compound, space group, method, imaginary part of the interband dielectric function at 1.5 eV
hexagonal Zn₂Y, "P6/mmm, #191", ML-r2SCAN, 17.4